Properties predicted by machine learning.

ML-HSE06+SOC run on GaAs0.1875Sb0.8125/Hg0.1875Cd0.8125Se on In0.55Ga0.45As(001) (remark: this method failed a lab check) finished: electron barrier from the first layer into the second = -0.87 eV
ML-HSE06+SOC run on Al0.5Ga0.5As/In0.25Al0.125Ga0.625P on GaAs(001) (remark: this method failed a lab check) finished: electron barrier from the first layer into the second = -0.16 eV
ML-HSE06+SOC run on In0.125Al0.875As–In0.3125Al0.6875As0.9375P0.0625 heterointerface, coherently strained to (001)-oriented GaAs (remark: this method failed a lab check) finished: electron barrier from the first layer into the second = 0.04 eV
ML-HSE06+SOC run on Si0.34375Ge0.65625–Si0.71875Ge0.28125 heterointerface, coherently strained to (110)-oriented Ge (remark: this method failed a lab check) finished: electron barrier from the first layer into the second = -0.24 eV
ML-HSE06+SOC run on Al0.375Ga0.625As0.875P0.125/InAs on GaAs(110) (remark: this method failed a lab check) finished: electron barrier from the first layer into the second = -0.89 eV
ML-HSE06+SOC run on Al0.25Ga0.75As0.5625Sb0.4375/Al0.3125Ga0.6875As0.75Sb0.25 on InP(001) (remark: this method failed a lab check) finished: electron barrier from the first layer into the second = -0.07 eV
ML-HSE06+SOC run on Al0.9375Ga0.0625As–Al0.6875Ga0.3125As0.3125Sb0.6875 heterointerface, coherently strained to (001)-oriented GaSb (remark: this method failed a lab check) finished: electron barrier from the first layer into the second = 0.49 eV
ML-HSE06+SOC run on Al0.75Ga0.25As–Zn0.4375Hg0.1875Mg0.375S0.625Se0.375 heterointerface, coherently strained to (001)-oriented Si (remark: this method failed a lab check) finished: electron barrier from the first layer into the second = -0.38 eV
ML-HSE06+SOC run on In0.375Ga0.625As0.125Sb0.875/In0.25Al0.75As0.3125Sb0.6875 on InP(001) (remark: this method failed a lab check) finished: electron barrier from the first layer into the second = 0.32 eV
ML-HSE06+SOC run on In0.375Ga0.625As0.875Sb0.125–Al0.6875Ga0.3125As0.8125Sb0.1875 heterointerface, coherently strained to (110)-oriented InP (remark: this method failed a lab check) finished: electron barrier from the first layer into the second = 0.77 eV
ML-HSE06+SOC run on AlAs0.6875Sb0.3125/In0.75Al0.25As0.625P0.375 on InP(001) (remark: this method failed a lab check) finished: electron barrier from the first layer into the second = -0.44 eV
ML-HSE06+SOC run on In0.8125Al0.1875As–InAs heterointerface, coherently strained to (001)-oriented AlAs0.375Sb0.625 (remark: this method failed a lab check) finished: electron barrier from the first layer into the second = -0.26 eV
ML-HSE06+SOC run on GaP/Al0.75Ga0.25P on AlP(001) (remark: this method failed a lab check) finished: electron barrier from the first layer into the second = -0.40 eV
ML-HSE06+SOC run on GaSb–InAs0.1875P0.8125 heterointerface, coherently strained to (001)-oriented GaSb (remark: this method failed a lab check) finished: electron barrier from the first layer into the second = -0.51 eV
ML-HSE06+SOC run on Hg0.375Cd0.125Mg0.5Te–CdTe heterointerface, coherently strained to (001)-oriented CdSe (remark: this method failed a lab check) finished: electron barrier from the first layer into the second = 0.08 eV
ML-HSE06+SOC run on In0.8125Ga0.1875As0.1875P0.8125–In0.5Al0.5As0.375P0.625 heterointerface, coherently strained to (110)-oriented Zn0.8125Mg0.1875Se (remark: this method failed a lab check) finished: electron barrier from the first layer into the second = 0.35 eV
ML-HSE06+SOC run on In0.0625Al0.9375N–In0.125Ga0.875N heterointerface, coherently strained to (0001)-oriented Al0.1875Ga0.8125N (remark: this method failed a lab check) finished: electron barrier from the first layer into the second = -1.35 eV
ML-HSE06+SOC run on GaAs0.4375Sb0.5625–InAs0.4375P0.5625 heterointerface, coherently strained to (001)-oriented GaSb (remark: this method failed a lab check) finished: electron barrier from the first layer into the second = -0.19 eV
ML-HSE06+SOC run on InP0.375Sb0.625–InSb heterointerface, coherently strained to (110)-oriented CdSe0.0625Te0.9375 (remark: this method failed a lab check) finished: electron barrier from the first layer into the second = 0.42 eV
ML-HSE06+SOC run on AlAs–InP heterointerface, coherently strained to (110)-oriented In0.625Ga0.375P (remark: this method failed a lab check) finished: electron barrier from the first layer into the second = -0.31 eV
ML-HSE06+SOC run on GaAs0.3125P0.6875–Ge heterointerface, coherently strained to (110)-oriented Ge (remark: this method failed a lab check) finished: electron barrier from the first layer into the second = -0.19 eV
ML-HSE06+SOC run on In0.125Ga0.875As0.0625Sb0.9375–In0.375Ga0.625Sb heterointerface, coherently strained to (001)-oriented InP (remark: this method failed a lab check) finished: electron barrier from the first layer into the second = -0.10 eV
ML-HSE06+SOC run on ZnO–In0.125Al0.875N heterointerface, coherently strained to (0001)-oriented AlN (remark: this method failed a lab check) finished: electron barrier from the first layer into the second = 1.02 eV
ML-HSE06+SOC run on CdSe–In0.125Ga0.875As0.125Sb0.875 heterointerface, coherently strained to (001)-oriented Zn0.125Cd0.875Se (remark: this method failed a lab check) finished: electron barrier from the first layer into the second = 0.51 eV
ML-HSE06+SOC run on CdTe/CdS0.1875Te0.8125 on Zn0.25Mg0.75Te(001) (remark: this method failed a lab check) finished: electron barrier from the first layer into the second = -0.24 eV
ML-HSE06+SOC run on Zn0.4375Cd0.5625Se/Cd0.375Mg0.625S0.125Se0.6875Te0.1875 on GaAs(001) (remark: this method failed a lab check) finished: electron barrier from the first layer into the second = 0.46 eV
ML-HSE06+SOC run on In0.5625Al0.4375P–In0.5625Al0.4375As0.3125P0.6875 heterointerface, coherently strained to (001)-oriented GaAs (remark: this method failed a lab check) finished: electron barrier from the first layer into the second = 0.06 eV
ML-HSE06+SOC run on In0.75Ga0.25As0.3125P0.6875–MgS heterointerface, coherently strained to (001)-oriented InP (remark: this method failed a lab check) finished: electron barrier from the first layer into the second = 1.04 eV
ML-HSE06+SOC run on Al0.75Ga0.25P/In0.0625Al0.9375P on GaAs0.8125P0.1875(001) (remark: this method failed a lab check) finished: electron barrier from the first layer into the second = -0.06 eV
ML-HSE06+SOC run on MgS0.3125Te0.6875/Al0.0625Ga0.9375Sb on GaSb(001) (remark: this method failed a lab check) finished: electron barrier from the first layer into the second = -0.53 eV
ML-HSE06+SOC run on AlAs0.5625Sb0.4375–In0.375Al0.625P heterointerface, coherently strained to (001)-oriented Ge (remark: this method failed a lab check) finished: electron barrier from the first layer into the second = -0.11 eV
ML-HSE06+SOC run on In0.4375Ga0.5625As–Al0.4375Ga0.5625As0.8125P0.1875 heterointerface, coherently strained to (110)-oriented GaAs (remark: this method failed a lab check) finished: electron barrier from the first layer into the second = 0.61 eV